Estimates only: a machine-learned model predicted what each named method would give, and no value below is a calculation or measurement. Some random noise has been added.

Here the interfacial dopant segregation energy for an extra nitrogen atom between lattice sites located at the SiGe(110)/ScGe boundary (remark: an idealized interface) is given by ML-r2SCAN as about -2.5 eV.
Next is interstitial chromium where TiNi (relaxed from COD 9010010) meets SiGe(110) (remark: an idealized interface), where ML-r2SCAN puts the segregation energy (best interface site versus semiconductor bulk, negative values favour pile-up) at -2.7 eV.
In the ML-r2SCAN description of selenium on a host lattice site at the interface between NbSi2 and SiGe(001) (remark: an idealized interface), the best-site segregation energy (interface minus semiconductor interior) is -2.0 eV.
In ML-r2SCAN, the bulk-to-interface segregation energy associated with vanadium at an interstitial site at the boundary between SiGe(110) and a film of Pd2Si (remark: an idealized interface) is -1.5 eV.
Checked the ML-r2SCAN segregation energy (negative when the best interface site is more stable than a site inside the semiconductor) for one zinc atom in an interstitial position at the interface of SiGe(001) with an overlayer of Hf2Si (CuAl2 type) (remark: an idealized interface) and got -2.3 eV.
In ML-r2SCAN, the segregation energy (minimum dopant energy over interface sites minus its energy within the semiconductor) associated with a substitutional beryllium atom at the Mo2C/Si(110) interface (remark: an idealized interface) is -1.8 eV.
When an interface between Co and Si(001) containing a substitutional zinc atom (remark: an idealized interface) is treated with ML-r2SCAN, the best-site segregation energy (interface minus semiconductor interior) is -2.68 eV.
In ML-r2SCAN, the minimum segregation energy (interface minus semiconductor interior, at the most favourable site) associated with substitutional gallium on the Si site at the boundary between Si(111) and a film of ScSi (CrB type) (remark: an idealized interface) is -1.2 eV.
The ML-r2SCAN functional places the segregation energy (dopant energy at the best interface site minus that inside the semiconductor) for the Pd (fcc)/Si(110) interface with the cobalt interstitial (remark: an idealized interface) at -2.0 eV.
